Estimates, from a fitted model

# ML-estimated elastic constant C11 [GPa]; ML-estimated energy of formation [eV per atom]; ML-estimated shear modulus G [gigapascals]
Au0.2Ge0.8: 119 0.05 25
ZnLiF3: 136 -2.86 39
Sn3Zr: 125 -0.45 39
Nb2.58Si1.42: 366 -0.64 120
RuSi0.54Ge0.46: 320 -0.52 90
MnBrCu2: 78 -0.32 19
CoHfTe (#225): 199 -0.60 53
PdSb2.55P0.45Se0.004: 135 -0.27 33
TeBr6: 11.8 -0.33 4.9
Zn0.6Ba0.4BrF (P4/nmm): 74 -2.53 17
ordered K0.5Rb0.5I: 25.5 -1.70 5.4
V4LaSb12: 147 -0.31 46
Sb2CoNi3O9: 286 -1.50 79
CuRbBr3: 22.6 -1.14 7.0
ZnBrCl: 30.5 -1.28 7.9
Te0.15W0.85: 337 0.09 78
Ni7Se6S4: 135 -0.38 36
Ce2Ge3Mo5: 210 -0.41 59
V0.1Ti0.9: 149 -0.01 38
Fe0.68Ni0.32: 142 -0.01 55
Al3Mn3Si2As10: 113 -0.37 38
SnAu0.2O1.8: 225 -1.67 58
BaBrCl (barium bromochloride) (#129): 54 -2.83 15
MgClF: 112 -3.04 29